Calculated results with some random noise added

| formula | case | method | remark | result |
|---|---|---|---|---|
| alpha-Al2O3 | N on O's site next to a vacancy of Al | approximate HSE06 | N_O–v_Al can rearrange into a lower defect | ε(0/-1) − E_V 2.21 eV |
| ZrSiO4 | F(O) diffusing via V(O) carrying total charge +1, zircon-type | approximate HSE06 | At the highest saddle the closed shell isn't the lowest electronic state | migration enthalpy (in all three dimensions) 3.75 eV |